Within ML-r²SCAN+rVV10, Ce₄La₅O [#71] is found to have a single-crystal elastic constant C44 of 24 GPa.
Zr8In3Mo4Pt3C6 [P-6m2] was studied in ML-r2SCAN meta-GGA, where its single-crystal elastic constant C44 equals 78 GPa.
Within ML-r2SCAN meta-GGA, Ba₅Ga₂In [#140] is found to have a single-crystal elastic constant C44 of 11 GPa.
Within ML-r2SCAN meta-GGA, Ca₈Mg₄O₁₇Ru₃ [#167] is found to have a single-crystal elastic constant C44 of 70 GPa.
Within ML-r²SCAN+U, Ca₂CoOsS₆ [#14] is found to have a single-crystal elastic constant C44 of 47 GPa.
Within ML-r2SCAN meta-GGA, LaO₆Sr₂Ta [#14] is found to have a single-crystal elastic constant C44 of 60 GPa.
In₅MnSi₅Ta [#123] was studied in ML-r2SCAN meta-GGA, where its single-crystal elastic constant C44 equals 32 GPa.
Sr2Mn2ZnAs2O2 [I-4m2] was studied in ML-r2SCAN meta-GGA, where its single-crystal elastic constant C44 equals 48 GPa.
Within ML-r2SCAN meta-GGA, CRhRuSc₂ [#123] is found to have a single-crystal elastic constant C44 of 57 GPa.
HInSe [#156] was studied in ML-r²SCAN+rVV10, where its single-crystal elastic constant C44 equals 9 GPa.
Within ML-r²SCAN+U and HSE06, CaIr₄O₁₁Zr [#33] is found to have a single-crystal elastic constant C44 of 79 GPa.
Within ML-r2SCAN meta-GGA, Ca₂Ge₄O [#71] is found to have a single-crystal elastic constant C44 of 31 GPa.
Within ML-r2SCAN meta-GGA, AuBa₅Zn₄ [#123] is found to have a single-crystal elastic constant C44 of 15 GPa.
CuPdRhZr [#47] was studied in ML-r2SCAN meta-GGA, where its single-crystal elastic constant C44 equals 101 GPa.
Within ML-r2SCAN meta-GGA, Ti6Sr2C [I4/mmm] is found to have a single-crystal elastic constant C44 of 36 GPa.
BCaRu₂Sc₂ [#123] was studied in ML-r2SCAN meta-GGA, where its single-crystal elastic constant C44 equals 25 GPa.
Cu₁₉Pt₁₃ [#225] was studied in ML-r2SCAN meta-GGA, where its single-crystal elastic constant C44 equals 82 GPa.
Within ML-r2SCAN meta-GGA, Cu₂LiO₃ [#119] is found to have a single-crystal elastic constant C44 of 37 GPa.
Within ML-r2SCAN meta-GGA, IrPd2Cu3 [P4/mmm] is found to have a single-crystal elastic constant C44 of 103 GPa.
Within ML-r2SCAN meta-GGA, YCu5Si3 [Pnma] is found to have a single-crystal elastic constant C44 of 68 GPa.
InO₆SbTi [#102] was studied in ML-r²SCAN+U and HSE06, where its single-crystal elastic constant C44 equals 97 GPa.
Within ML-r2SCAN meta-GGA, AuCo₂RhSi₂Zn₂ [#115] is found to have a single-crystal elastic constant C44 of 83 GPa.
Within ML-r2SCAN meta-GGA, Zr2VW [P-1] is found to have a single-crystal elastic constant C44 of 44 GPa.
Within ML-r2SCAN meta-GGA, Al₃MnSc₂ [#111] is found to have a single-crystal elastic constant C44 of 79 GPa.
As₂CaMoO₈ [#12] was studied in ML-r²SCAN+U, where its single-crystal elastic constant C44 equals 43 GPa.
Al2Ga2Si2GeTe11 [Pc] was studied in ML-r²SCAN+rVV10, where its single-crystal elastic constant C44 equals 13 GPa.
Pt₉WZn₂ [#123] was studied in ML-r2SCAN meta-GGA, where its single-crystal elastic constant C44 equals 114 GPa.
F₆Li₂Re [#136] was studied in ML-r2SCAN meta-GGA, where its single-crystal elastic constant C44 equals 32 GPa.
Within ML-r²SCAN+U and HSE06, La3VO6 [Cmc21] is found to have a single-crystal elastic constant C44 of 39 GPa.
Ba4B4SnSe12 [Cmcm] was studied in ML-r²SCAN+rVV10, where its single-crystal elastic constant C44 equals 14 GPa.
KLi₂NbSe₄ [#40] was studied in ML-r²SCAN+rVV10, where its single-crystal elastic constant C44 equals 5 GPa.
Tm6Ti2Fe5PdAu [P2/c] was studied in ML-r2SCAN meta-GGA, where its single-crystal elastic constant C44 equals 34 GPa.